Crystal, Space group, Case, Functional, Remark, Result
"amorphous Ag-Ge-Sb (18 at.% Ge and 17 at.% Sb, balance Ag)", -, -, ML-r2SCAN+rVV10, a learned potential made the glass, Young's modulus 49.0 GPa
bilayer NbCrSe5, -, -, ML-r2SCAN+rVV10, this method failed a lab check, work of separation 0.411 J/m²
La6Co5Si, Cmmm, -, ML-r2SCAN, -, shear modulus 25.9 GPa
cesium indium antimonide CsInSb4, I-4m2, (001)-oriented surface, ML-r2SCAN, -, adsorption energy of H by r2SCAN 0.64 eV
CsFSe2Th, P2_1/m, "migration of the fluorine vacancy, ion charge: -1, path: the easiest", ML-r2SCAN+rVV10 on a learned potential's paths, -, migration barrier 0.90 eV
Mg (0001)/B2O3 (01−11), -, -, ML-r2SCAN+rVV10 with HSE06 band edges, -, electron barrier 2.45 eV
amorphous silicon indium gallium tin oxide (Si0.75In0.14Ga0.06Sn0.05O1.9), -, -, ML-r2SCAN+rVV10, a learned potential made the glass, density 3.08 g/cm³
single-layer WSi2N4/NiTe2, -, -, ML-r2SCAN+rVV10, -, unrelaxed work of separation 0.28 J/m²
intermetallic Pt2TlIn, P-6m2, -, ML-r2SCAN, -, plasma energy in r2SCAN 6.37 eV
titanium nickel silicide TiNi3Si2, C2/m, -, ML-r2SCAN, -, bulk modulus 197 GPa
intermetallic Au4Hf(231) slab, I4/m, -, ML-r2SCAN, -, work function 4.77 eV
Ag3K11Nb2Np6S24Sc2, R-3m, -, ML-r2SCAN+rVV10, -, hole mass 2.36 m_e
Co5Si, P-62m, -, ML-r2SCAN, -, formation energy -0.08 eV per atom
intermetallic Mg6RuBi2, Immm, -, ML-r2SCAN+rVV10, -, predicted band gap 0.00 eV
Y4Si3Ge3Ir2, P63/mmc, "Si migration by the interstitial mechanism, path: the easiest", ML-r2SCAN on a learned potential's paths, -, migration barrier 0.90 eV
"junction between LaGaO3 and K0.5Na0.5NbO3, (001) orientation, at the in-plane lattice constant of LaSc0.5In0.5O3", -, -, an ML model of a dielectric-dependent hybrid with spin–orbit coupling, this method failed a lab check, hole barrier from the first layer into the second -0.21 eV